# Surrogate-model predictions for known or invented materials (not calculations)

1. Rh7Ir7HgGa2Mg7Se30 [P2_1], temperature: 300: ML-r2SCAN meta-GGA directionally averaged lattice thermal conductivity κ_l at 300 K for a monoisotopic composition (Peierls–Boltzmann equation, r2SCAN) 3.5 W/(m K)
2. FeCr2MnNaSe2O13 [C2/c], T/K = 300: ML-r²SCAN+U lattice thermal conductivity κ_pure of isotopically pure material 3.9 W/(m K)
3. Rb2LiYbF6 [Fm-3m], at 300 K: ML-r2SCAN meta-GGA lattice thermal conductivity κ_pure of isotopically pure material 1.84 W/(m K)
4. AuInSeS [I212121]: ML-r2SCAN meta-GGA directionally averaged lattice thermal conductivity κ_l at 300 K for a monoisotopic composition (Peierls–Boltzmann equation, r2SCAN) 1.74 W/(m K)